Estimated by a model fitted to DFT

Cr₃Si (100) (Pm3̄n) on BaSnO₃ (100) (Pm3̄m) was studied in estimated r2SCAN+rVV10 (remark: this method failed a lab check: work of separation), where its work of separation equals 2.5 J/m².

Within estimated r2SCAN+rVV10, Pd₂Si (101̄0) (P6̄2m) on NiSi (011) (Pnma) is found to have a work of separation of 3 J/m².

Within estimated r2SCAN+rVV10, NiS (112̄0) (R3m) on LiTl (110) (Pm3̄m) is found to have a work of separation of 1.5 J/m².

WC (112̄0) (P6̄m2) on Pt₃Si (111̄) (C2/m) was studied in estimated r2SCAN+rVV10, where its work of separation equals 4.8 J/m².

FeNi (001) (P4/mmm) on IrO₂ (110) (P4₂/mnm) was studied in estimated r2SCAN+rVV10, where its work of separation equals 4.3 J/m².

Ge (100) (Fd3̄m) on In₂Ge₂O₇ (110) (C2/m) was studied in estimated r2SCAN+rVV10, where its work of separation equals 1.3 J/m².

Within estimated r2SCAN+rVV10, WB₂ (0001) (P6₃/mmc) on TaN (101̄1) (P6̄m2) is found to have a work of separation of 4.9 J/m².

MnIr (112) (P4/mmm) on Au (100) (Fm3̄m) was studied in estimated r2SCAN+rVV10, where its work of separation equals 3.2 J/m².

F-43m CdS(100) on R-3m Ba2NF(10-14) was studied in estimated r2SCAN+rVV10, where its work of separation equals 1.2 J/m².

Ag (100) (Fm3̄m) on Ba₂ZrO₄ (001) (I4/mmm) was studied in estimated r2SCAN+rVV10 (remark: this method failed a lab check: work of separation), where its work of separation equals 0.7 J/m².

Within estimated r2SCAN+rVV10, MgAu (100) (Pm3̄m) on Zr₃GeO₈ (001) (I4̄2m) (remark: this method failed a lab check: work of separation) is found to have a work of separation of 2.2 J/m².

Mo (110) (Im3̄m) on BaHfN₂ (001) (P4/nmm) was studied in estimated r2SCAN+rVV10 (remark: this method failed a lab check: work of separation), where its work of separation equals 0.9 J/m².

Within estimated r2SCAN+rVV10, Pt₂Ge (101̄0) (P6̄2m) on MgTe₂ (100) (Pa3̄) (remark: this method failed a lab check: work of separation) is found to have a work of separation of 1.4 J/m².

tetragonal zirconia-structured ZrO₂ (101) with a Be (0001) overlayer was studied in estimated r2SCAN+rVV10 (remark: this method failed a lab check: a work of adhesion's change between two substrates), where its work of separation equals 1.4 J/m².

Within estimated r2SCAN+rVV10, Pm-3m NbRh3(110) on Fd-3m LuIr2(110) is found to have a work of separation of 5.6 J/m².

Within estimated r2SCAN+rVV10, Ti₂AlN (101̄0) (P6₃/mmc) on Ti₃B₄ (001) (Immm) is found to have a work of separation of 2.6 J/m².